Predictions of a model fitted to DFT for real and hypothetical materials (not first-principles results).

HfV6Bi9Pd2 (Pmm2) by ML-r2SCAN meta-GGA -> lowest plasmon 16.1 eV
CuRhSe₄ (P2/m) by ML-r²SCAN+rVV10 -> lowest plasmon 20.8 eV